Compound & Functional & Remark & Form. energy [eV atom⁻¹] \\
\hline
Ga$_{66}$As$_{34}$ metallic glass & ML-r2SCAN+D3 & a learned potential made the glass & -0.4 \\
a-TeO$_{1.085}$N$_{0.61}$ & ML-r2SCAN meta-GGA & a learned potential made the glass & -1.0 \\
a-La$_{0.59}$Si$_{0.41}$O$_{1.556}$N$_{0.099}$ & ML-r2SCAN meta-GGA & a learned potential made the glass & -3.3 \\
a-Se$_{73}$S$_{27}$ & ML-r2SCAN+D3 & a learned potential made the glass & 0.1 \\
amorphous 65.9MgO·24.2SrO·9.9Sc$_{2}$O$_{3}$ & ML-r2SCAN meta-GGA & a learned potential made the glass & -2.9 \\
amorphous 98Al$_{2}$O$_{3}$·2Y$_{2}$O$_{3}$ & ML-r2SCAN meta-GGA & a learned potential made the glass & -3.1 \\
amorphous 40.3Al$_{2}$O$_{3}$·41.7SrO·14.4SiO$_{2}$·3.6Ta$_{2}$O$_{5}$ & ML-r2SCAN meta-GGA & a learned potential made the glass & -3.2 \\
amorphous 77SiO$_{2}$·23TiO$_{2}$ & ML-r2SCAN meta-GGA & a learned potential made the glass & -2.9 \\